Calculated results with some random noise added

crystal, space group, system, method, remark, result
"Hf0.5Zr0.5O2 in hafnia's polar orthorhombic form, with Hf and Zr in alternate (001) planes", -, vacancy left by a missing O atom paired with a single Y atom replacing Hf at nearest-neighbour distance, approximate HSE06, -, binding energy for all-neutral constituents 3.43 eV
ZrSiO4, I41/amd, single Zr vacancy adjacent to F at a site normally held by O, approximate HSE06, the host may rearrange around v_Zr(0), "binding energy, neutral complex from neutral partners 5.45 eV"
CaF2, Fm-3m, first-neighbour pair formed by the La_Ca substitutional defect and substitutional O on the F site, approximate HSE06, -, binding energy in the neutral charge state 5.18 eV
Si2N2O, Cmc21, Al on Si's site next to F on O's site, approximate HSE06, -, binding energy of the pair in charge state -2 -0.56 eV
bulk 2H-MoS2, -, substitutional W on the Mo site immediately neighbouring the F_S substitutional defect, approximate HSE06, -, charge-neutral pair binding energy 0.39 eV
alpha-quartz SiO2, P3221, nearest-neighbor pair of a H interstitial and C substituting for O, approximate HSE06, -, reaction energy gain for C_O(0) + H_i(-1) → C_O–H_i(-1) 4.75 eV
silicon, -, substitutional Ge on the Si site and an empty Si lattice site on neighbouring sites, approximate HSE06, the host may rearrange around Ge_Si–v_Si(-2); the host may rearrange around v_Si(-2), binding energy for E_F pinned at the conduction band's bottom 0.12 eV
rhombohedral LaAlO3, -, single Ca atom replacing La with one Sr atom in place of a host La atom as its nearest neighbour, approximate HSE06, -, energy released by the reaction Ca_La(+1) + Sr_La(0) → Ca_La–Sr_La(+1) 0.42 eV
wurtzite GaN, P63mc, vacant Ga site with one As atom in place of a host N atom as its nearest neighbour, approximate HSE06, As_N–v_Ga can rearrange into a lower defect, pair binding energy at total charge -1 3.58 eV
α-Al2O3, R-3c, calcium replacing an aluminum atom next to a missing aluminum atom, approximate HSE06, Ca_Al–v_Al(-4) may not be converged; Ca_Al–v_Al can rearrange into a lower defect; v_Al can rearrange into a lower defect, binding energy (attraction positive) for Ca_Al(-1) + v_Al(-3) → Ca_Al–v_Al(-4) -0.43 eV
diamond (C), -, nearest-neighbor pair of an O_C substitution and beryllium at a carbon site, approximate HSE06, -, binding energy evaluated at the valence band's top 4.64 eV
β-Ga2O3, -, C in place of one O atom paired with Ge in place of one Ga atom, approximate HSE06, -, binding energy associated with C_O(-2) + Ge_Ga(+1) → C_O–Ge_Ga(-1) 1.75 eV
β-Si3N4, -, complex of a missing N atom and a H atom at an interstitial site, approximate HSE06, -, binding energy (attraction positive) for v_N(-1) + H_i(-1) → v_N–H_i(-2) 0.92 eV
antiferrodistortive SrTiO3, -, Sc_Ti-H_i pair, approximate HSE06, "sensitive to the host's soft mode; the perfect host can distort, which the reference lacks", E_B (neutral) 3.09 eV
rutile SnO2, P42/mnm, Nb_Sn-V_O complex, approximate HSE06, -, Fermi-level-dependent binding energy at mid-gap -0.82 eV
diamond-cubic Ge, Fd-3m, Sn atom occupying a Ge site next to interstitial H, approximate HSE06, -, association energy for Sn_Ge(0) + H_i(-1) → Sn_Ge–H_i(-1) -0.02 eV
monoclinic ZrO2, -, Ti_Zr-O_i complex, approximate HSE06, the host may rearrange around Ti_Zr–O_i(-3), binding energy of the complex formed via Ti_Zr(-1) + O_i(-2) → Ti_Zr–O_i(-3) 0.07 eV
monoclinic HfO2, -, substitutional Mg on the Hf site paired with Sn occupying one Hf site at nearest-neighbour distance, approximate HSE06, the host may rearrange around Mg_Hf–Sn_Hf(+1); a lower state of Mg_Hf–Sn_Hf(+1) may be missing; the host may rearrange around Mg_Hf(+1), binding energy associated with Mg_Hf(+1) + Sn_Hf(0) → Mg_Hf–Sn_Hf(+1) -0.38 eV
wurtzite AlN, -, Sc-on-Al substitution adjacent to the V_Al defect, approximate HSE06, Sc_Al–v_Al can rearrange into a lower defect; v_Al can rearrange into a lower defect, binding energy of the -3 complex 0.32 eV
zinc-blende GaSb, -, Si occupying one Sb site next to Be at a site normally held by Ga, approximate HSE06, -, binding energy for all-neutral constituents -0.91 eV
wurtzite ZnO, -, N occupying one O site and an interstitial H atom side by side, approximate HSE06, -, binding energy with pair and constituents neutral 2.8 eV
cubic BAs, F-43m, Si on B's site next to Si on B's site, approximate HSE06, -, binding energy for all-neutral constituents 0.37 eV